Surrogate-model predictions

body-centered tetragonal In (001)/tetragonal PbClF (001) interface
functional: ML-r²SCAN+rVV10
remark: this method failed a lab check: work of separation
work of separation W<sub>sep</sub>: 0.3 J m⁻²

cubic PtAl (110)/tetragonal Nb<sub>5</sub>Si<sub>3</sub> (100) interface
functional: ML-r²SCAN+rVV10
work of separation W<sub>sep</sub>: 3.8 J m⁻²

Im-3m Na(110) on P63/m Ba4Ta2O9(10-10)
functional: ML-r²SCAN+rVV10
remark: this method failed a lab check: work of separation
work of separation W<sub>sep</sub>: 0.4 J m⁻²

Fm-3m Al(100) on I4/m Zr5Te4(100)
functional: ML-r²SCAN+rVV10
work of separation W<sub>sep</sub>: 0.7 J m⁻²

hexagonal Ru (10-10)/trigonal MgAl<sub>2</sub>C<sub>2</sub> (10-11) interface
functional: ML-r²SCAN+rVV10
remark: this method failed a lab check: work of separation
work of separation W<sub>sep</sub>: 2.7 J m⁻²

cubic RuAl (110)/rhombohedral Pt<sub>2</sub>Te<sub>3</sub> (0001) interface
functional: ML-r²SCAN+rVV10
work of separation W<sub>sep</sub>: 1.6 J m⁻²

tetragonal Ti<sub>3</sub>Ge (101)/orthorhombic Si<sub>2</sub>N<sub>2</sub>O (100) interface
functional: ML-r²SCAN+rVV10
remark: this method failed a lab check: work of separation
work of separation W<sub>sep</sub>: 3.8 J m⁻²

tetragonal Co<sub>2</sub>B (110)/hexagonal Mg (0001) interface
functional: ML-r²SCAN+rVV10
work of separation W<sub>sep</sub>: 2.9 J m⁻²

Pm-3m CuAu3(100) on C2/c Cu6Sn5(100)
functional: ML-r²SCAN+rVV10
work of separation W<sub>sep</sub>: 2.4 J m⁻²

cubic Rb2PtCl6 (110) covered by cubic RbBr (110)
functional: ML-r²SCAN+rVV10
work of separation W<sub>sep</sub>: 0.4 J m⁻²

Fm-3m ZrC(100) on Pa-3 MgTe2(100)
functional: ML-r²SCAN+rVV10
remark: this method failed a lab check: work of separation
work of separation W<sub>sep</sub>: 0.7 J m⁻²

Pm-3m NbO(110) on F-43m BN(110)
functional: ML-r²SCAN+rVV10
remark: this method failed a lab check: work of separation
work of separation W<sub>sep</sub>: 1.1 J m⁻²

hexagonal Tb (10-11)/β-W (110) interface
functional: ML-r²SCAN+rVV10
work of separation W<sub>sep</sub>: 4 J m⁻²

Pm-3m LaCd(100) on Cmce BaSiN2(010)
functional: ML-r²SCAN+rVV10
remark: this method failed a lab check: work of separation
work of separation W<sub>sep</sub>: 0.6 J m⁻²

hexagonal MnSb (10-10)/monoclinic TaSe<sub>3</sub> (10-2) interface
functional: ML-r²SCAN+rVV10
work of separation W<sub>sep</sub>: 0.5 J m⁻²

cubic CdS (110)/monoclinic HfSe<sub>3</sub> (10-1) interface
functional: ML-r²SCAN+rVV10
work of separation W<sub>sep</sub>: 0.4 J m⁻²